Output of a DFT surrogate:

Calculations on a film of trigonal Ge2Sb2Te5(0001) on rhombohedral Ba3Nb2O8(0001) with ML-r2SCAN+rVV10 yield an interface dipole (ID) of 0.60 eV.

With ML-r2SCAN+rVV10, we obtain for a film of orthorhombic Ta3N5(001) on TiO2(110) [P4_2/mnm], lattice match 2 an interface dipole (ID) of -0.56 eV.

Calculations on a film of tetragonal MoO2(001) on rhombohedral CuCrO2(1-102) with ML-r2SCAN+rVV10 yield an interface dipole (ID) of -0.04 eV.

With ML-r2SCAN+rVV10, we obtain for Fm-3m Th(100) on Pnma GdGaO3(001) an interface dipole (ID) of 0.26 eV.

With ML-r2SCAN+rVV10, we obtain for Fm-3m LiH(100) on Fm-3m BaSe(100) an interface dipole (ID) of 0.18 eV.

With ML-r2SCAN+rVV10, we obtain for Pm-3m K3AuO(110) on I-42d MgSiAs2(001) an interface dipole (ID) of -3.13 eV.

With ML-r2SCAN+rVV10, we obtain for Pm-3m CsPbCl3(110) on Fm-3m PbS(110) an interface dipole (ID) of 0.32 eV.

Calculations on a film of tetragonal ZrAl3(001) on trigonal HfS2(0001), lattice match 2 with ML-r2SCAN+rVV10 yield an interface dipole (ID) of -1.01 eV.

With ML-r2SCAN+rVV10, we obtain for a film of hexagonal Sc5Si3(10-10) on tetragonal RbAlF4(001) an interface dipole (ID) of 3.05 eV.

Calculations on Fm-3m NaF(100) on Cmc21 HfGeTe4(010) with ML-r2SCAN+rVV10 yield an interface dipole (ID) of -0.26 eV.

Calculations on a film of cubic CuBr(110) on tetragonal BaTiO3(110), lattice match 2 with ML-r2SCAN+rVV10 yield an interface dipole (ID) of 1.11 eV.

Calculations on a film of monoclinic ZrSe3(001) on cubic MgO(100), lattice match 2 with ML-r2SCAN+rVV10 yield an interface dipole (ID) of 0.08 eV.

Calculations on a film of cubic K2SiF6(111) on cubic Ca3SnO(110) with ML-r2SCAN+rVV10 yield an interface dipole (ID) of -1.01 eV.

With ML-r2SCAN+rVV10, we obtain for Pm-3m LuPd(100) on Cmce P(010) an interface dipole (ID) of -0.76 eV.

With ML-r2SCAN+rVV10, we obtain for a film of hexagonal GaN(10-10) on cubic CaS(100) an interface dipole (ID) of 1.10 eV.

With ML-r2SCAN+rVV10, we obtain for a film of hexagonal AlN(11-20) on tetragonal BaTiO3(210) an interface dipole (ID) of 1.16 eV.